Surrogate-model predictions

C2/m Nb2Se(001) on P4/mbm Nb3B2(111)
functional: ML-predicted r2SCAN+rVV10
interfacial work of separation: 2.96 J/m²

hexagonal NiSb(0001)/trigonal MgAl2C2(0001)
functional: ML-predicted r2SCAN+rVV10
remark: this method failed a lab check: work of separation
interfacial work of separation: 2.73 J/m²